Compound & Symmetry & Functional & ε2 at 3 eV excluding the intraband (Drude) term \\
\hline
La2Al10Zn9Rh3 & No. 83 & ML-r²SCAN & 17.6 \\
IrHf3Mo8 & No. 71 & ML-r²SCAN & 22.1 \\
CoCr2Se4 & No. 74 & ML-r²SCAN & 10.1 \\
Ag6GeAl6 & Immm & ML-r²SCAN & 12.3 \\
Nd2Pd3Zn5 & Ibam & ML-r²SCAN & 9.0 \\
Ta6AlSn2 & No. 189 & ML-r²SCAN & 15.4 \\
Ba2FeTc4AgN2 & Pmc21 & ML-r²SCAN & 13.3 \\
MoPt3 & No. 221 & ML-r²SCAN & 24.8 \\
CaMg4Au & No. 51 & ML-r²SCAN & 4.61 \\
Y4Fe2In5 & P2/m & ML-r²SCAN & 12.1 \\
ordered BaGa1.5Al0.5 & No. 8 & ML-r²SCAN & 18.3 \\
B2Co3Ga & No. 123 & ML-r²SCAN & 11.2 \\
ScTi2Mn & No. 139 & ML-r²SCAN & 15.1 \\
CsLiCu2Se3 & No. 131 & ML-r²SCAN+rVV10 & 0.83 \\
TiFe4ZnSi2 & P4/mmm & ML-r²SCAN & 19.6 \\
YPt3Ge & Imma & ML-r²SCAN & 13.1 \\
CMo2Zn3 & No. 65 & ML-r²SCAN & 17.1 \\
Ti2PdRu4Rh8Au12 & No. 65 & ML-r²SCAN & 15.1 \\
YGa3Fe9N2O2 & No. 157 & ML-r²SCAN & 12.7 \\
NaRh4O2Ge & No. 123 & ML-r²SCAN & 10.7 \\
Ta2Co3In & No. 194 & ML-r²SCAN & 17.0 \\
Hf5Zn & Cmmm & ML-r²SCAN & 13.8 \\
Si3Sc3MgSe8 & No. 166 & ML-r²SCAN+rVV10 & 11.4 \\
Sr6AuIn5 & No. 65 & ML-r²SCAN & 5.28 \\
LuGa2C & No. 55 & ML-r²SCAN & 16.2 \\
CoP (cobalt monophosphide) & No. 194 & ML-r²SCAN & 8.5 \\
WPt3 & No. 123 & ML-r²SCAN & 21.4 \\
YPt2In2 & No. 59 & ML-r²SCAN & 9.8 \\
CaAl3Ga2Ag7Pd & C2/m & ML-r²SCAN & 9.6 \\
SrCa2Cr & Cmcm & ML-r²SCAN & 3.74 \\
Sr2GaTiO6 & No. 225 & ML-r²SCAN & 0.192 \\
YMgNi & No. 62 & ML-r²SCAN & 10.3 \\